Surrogate-model predictions

At the surrogate HSE06 level, As on Hf's site next to a vacancy of O in monoclinic HfO2 shows an equilibrium binding energy at the host's own trapped hole's level of 0.3 eV.